Surrogate-model predictions

| Compound | Method | Remark | Result |
|---|---|---|---|
| CoPt(001) on top of Li(100) | ML-estimated r2SCAN+rVV10 | - | work of separation per unit area 3.26 J/m2 |
| ZrGe2(010) on top of Sr3BiN(110) | ML-estimated r2SCAN+rVV10 | this method failed a lab check: work of separation | work of separation per unit area 1.13 J/m2 |
| Nb5Se4(110) on top of Tb(10-11) | ML-estimated r2SCAN+rVV10 | - | work of separation per unit area 2.17 J/m2 |
| P-3m1 Ge2Sb2Te5(0001) on P63/mmc GaSe(0001) | ML-estimated r2SCAN+rVV10 | - | work of separation per unit area 0.21 J/m2 |
| MoB(001) on top of Ga(100) | ML-estimated r2SCAN+rVV10 | - | work of separation per unit area 2.55 J/m2 |
| VB(010) on top of FeGa3(001) | ML-estimated r2SCAN+rVV10 | this method failed a lab check: work of separation | work of separation per unit area 4.03 J/m2 |
| Pd(001) on Al-ended Ti3AlC2(0001) (312 MAX structure) | ML-estimated r2SCAN+rVV10 | this method has passed no lab check, and failed one on pairs that react | interface separation energy 5.06 J/m2 |
| Cu2SnTe3(121) on top of CaMg2Sb2(10-11) | ML-estimated r2SCAN+rVV10 | this method failed a lab check: work of separation | work of separation per unit area 0.59 J/m2 |
| Pnma NiGe(001) on P21/m NbSe3(001) | ML-estimated r2SCAN+rVV10 | - | work of separation per unit area 0.98 J/m2 |
| CoSi(111) on top of VH2(111) | ML-estimated r2SCAN+rVV10 | - | work of separation per unit area 3.29 J/m2 |
| hexagonal La(0001) on top of Pd3Sn(111) | ML-estimated r2SCAN+rVV10 | - | work of separation per unit area 2.93 J/m2 |
| MnPt(110) on top of Co2Al9(101) | ML-estimated r2SCAN+rVV10 | - | work of separation per unit area 3.48 J/m2 |
| β-Co(110) on top of Co2MnSi(111) | ML-estimated r2SCAN+rVV10 | - | work of separation per unit area 5.13 J/m2 |
| Ca(100) on top of CaF2(110) | ML-estimated r2SCAN+rVV10 | this method failed a lab check: work of separation | work of separation per unit area 0.61 J/m2 |
| Cu(100) on top of ZrGe(001) | ML-estimated r2SCAN+rVV10 | - | work of separation per unit area 2.46 J/m2 |
| SrRuO3(010) on top of Y2MoO6(100) | ML-estimated r2SCAN+rVV10 | this method failed a lab check: work of separation | work of separation per unit area 1.27 J/m2 |
| Fd-3m Mg2GeO4(110) on Pnma SrHfO3(001) | ML-estimated r2SCAN+rVV10 | - | work of separation per unit area 3.23 J/m2 |
| SrBi2Ta2O9(100) on top of InGaN2(010) [wurtzite (10-10)] | ML-estimated r2SCAN+rVV10 | - | work of separation per unit area 1.5 J/m2 |
| Ta2Se3(10-1) on top of Ti8Se3(001) | ML-estimated r2SCAN+rVV10 | - | work of separation per unit area 1.53 J/m2 |
| CaO2(001) on top of SrZnO2(101) | ML-estimated r2SCAN+rVV10 | - | work of separation per unit area 0.95 J/m2 |
| MgAu(110) on top of Ti3Se4(10-10) | ML-estimated r2SCAN+rVV10 | - | work of separation per unit area 1.07 J/m2 |
| ZrSi2(001) on top of PdCoO2(0001) | ML-estimated r2SCAN+rVV10 | - | work of separation per unit area 5.14 J/m2 |
| NbPd3(112) on top of Tm2O2S(01-11) | ML-estimated r2SCAN+rVV10 | this method failed a lab check: work of separation | work of separation per unit area 1.89 J/m2 |
| LaYO3(100) on top of AlInAs2(100) [zincblende (110)] | ML-estimated r2SCAN+rVV10 | - | work of separation per unit area 1.97 J/m2 |
| ZrNi3(0001) on top of Na(110) | ML-estimated r2SCAN+rVV10 | - | work of separation per unit area 1.46 J/m2 |
| YGe(001) on top of body-centered cubic W(111) | ML-estimated r2SCAN+rVV10 | - | work of separation per unit area 3.24 J/m2 |
| Be(0001) on top of Sn(100) | ML-estimated r2SCAN+rVV10 | - | work of separation per unit area 1.34 J/m2 |
| ZrSi(010) on top of Ir(100) | ML-estimated r2SCAN+rVV10 | - | work of separation per unit area 6.7 J/m2 |
| Ba(110) on Si2N2O(010) (sinoite structure) | ML-estimated r2SCAN+rVV10 | this method failed its lab check | interface separation energy 2.15 J/m2 |
| VH2(110) on top of MgPdF6(01-12) | ML-estimated r2SCAN+rVV10 | this method failed a lab check: work of separation | work of separation per unit area 3.5 J/m2 |
| Ce(111) coating on NiGe(210) (MnP structure) | ML-estimated r2SCAN+rVV10 | this method has passed no lab check, and failed one on pairs that react | interface separation energy 3.03 J/m2 |
| SrSn(010) on top of Al(111) | ML-estimated r2SCAN+rVV10 | - | work of separation per unit area 0.95 J/m2 |